crystal & symmetry & system & functional & work function [eV] \\
\hline
CuCoS4 & P2/m & (010) surface & ML-r²SCAN & 5.4 \\
ZrTa$_2$C$_2$(0001) slab & #194 & - & ML-GGA-PBEsol & 4.7 \\
LiRh$_4$Bi$_{12}$(110) slab & #204 & - & ML-r²SCAN+rVV10 & 4.2 \\
Ti$_2$Rh(001) slab & #71 & - & ML-r²SCAN & 3.7 \\
Sc$_2$ZrAl$_5$(112) slab & #139 & - & ML-r²SCAN & 3.9 \\
Co$_2$Ag(101) slab & #12 & - & ML-r²SCAN & 4.5 \\
Pt5AlP & P4/mmm & (113) surface & ML-r²SCAN & 5.3 \\
MnNb3Cu6 & P6322 & (10-10) surface & ML-r²SCAN & 4.3 \\
La$_4$PS$_2$(023) slab & #63 & - & ML-r²SCAN+rVV10 & 2.8 \\
Ti3Fe8Al & P3m1 & (11-21) surface & ML-r²SCAN & 4.1 \\
Sc3InS & Pnma & (100) surface & ML-r²SCAN & 2.9 \\
Ru2Sn & Fm-3m & (210) surface & ML-r²SCAN & 4.5 \\
Pt$_7$Cd$_2$(10$\bar{1}$1) slab & #164 & - & ML-r²SCAN+rVV10 & 5.0 \\
MgIr & P4/mmm & (112) surface & ML-r²SCAN & 3.9 \\
BaSrAl$_4$(110) slab & #44 & - & ML-r²SCAN & 2.7 \\
SmTiSi(010) slab & #38 & - & ML-r²SCAN & 2.8 \\
BaAg2Mo2 & Pnma & (012) surface & ML-r²SCAN & 3.0 \\
Ta2Fe3Ge & P63/mmc & (10-10) surface & ML-r²SCAN & 4.6 \\
MnRh2Co2 & I4/mmm & (105) surface & ML-r²SCAN & 4.8 \\
Cu$_3$Si(110) slab & #44 & - & ML-r²SCAN & 4.6 \\
Ti$_8$GaC$_4$(001) slab & #87 & - & ML-r²SCAN & 3.9 \\
SrCuBi$_2$(001) slab & #139 & - & ML-r²SCAN+rVV10 & 4.5 \\
PtHf(201) slab & #12 & - & ML-r²SCAN & 4.0 \\
Nd3Ir & Pnma & (010) surface & ML-r²SCAN & 2.7 \\